Learned estimates of DFT results for materials that may not exist:

[ML-DFT (r2SCAN)] La2PIrS5 (P2/c, monoclinic): e⁻ polaron binding energy = 46 meV